Output of a DFT surrogate for known or invented materials (not calculations)

When monoclinic Sc$_6$SnS$_5$ (C2/m) is calculated with ML-r2SCAN, the transverse speed of sound is 3.7 km/s.
We ran ML-r2SCAN on triclinic SrHf$_2$In$_4$Ga$_8$Cu$_4$ (P-1) and found that its imaginary dielectric function ε$_2$ (interband only) at 5 eV is 6.0.
We ran ML-r²SCAN+rVV10 on tetragonal SrTeSe$_2$ (P-42$_1$m) and found that its atomisation energy per atom is 3.6 eV per atom.
When hexagonal NdAgSb (P6$_3$/mmc) is calculated with ML-r2SCAN, the lightness in the CIE L*a*b* color space is 75.
We ran ML-HSE06 on tetragonal AlHfSbO$_6$ (P4$_2$nm) and found that its estimated min. direct gap (incl. SOC) is 4.7 eV.
When Hf3Sc2Ti15P4N6 (Amm2) is calculated with ML-r²SCAN+rVV10, the P-wave velocity V$_P$ is 7.3 km/s.
When LaAuSe2 (P21) is calculated with ML-r²SCAN+rVV10, the density ρ is 7.8 g cm⁻³.
We ran ML-r²SCAN+rVV10 shifted to the HSE06 gap on rhombohedral Cs$_2$Rb$_2$MgAs$_2$ (R-3m) and found that its α at 589 nm (direct transitions only) is 5 per μm.
We ran ML-r²SCAN+rVV10 on monoclinic Na$_8$Nb$_2$WSe$_{12}$ (Cc) and found that its density ρ is 4.0 g cm⁻³.
When monoclinic Ba$_2$UO$_5$ (P2$_1$/c) is calculated with ML-r2SCAN, the spacing of the two lowest CBs is 0.0 eV.
When trigonal ScSnCS (P-3m1) is calculated with ML-r2SCAN, the absorption cross section per unit volume of a small sphere in water from 700 to 1350 nm is 6.7 μm²/μm³.
When Ni5Pd4 (C2/m) is calculated with ML-r2SCAN, the C44 is 88 GPa.
When orthorhombic Y$_3$Sc$_3$IrCa$_2$ (Amm2) is calculated with ML-r2SCAN, the density of states at the Fermi energy including spin-orbit interaction is 1.0 per eV per atom.
When trigonal MgSr$_4$Te$_5$ (P-31m) is calculated with ML-r²SCAN+rVV10, the transverse speed of sound is 2.1 km/s.
When monoclinic La$_3$Fe$_5$Si$_6$Mo$_{15}$ (P2$_1$/c) is calculated with ML-r2SCAN, the imaginary dielectric function ε$_2$ (interband only) at 1.25 eV is 41.
When trigonal Zr$_2$S (P-3m1) is calculated with ML-r²SCAN+rVV10, the atomisation energy per atom is 6.3 eV per atom.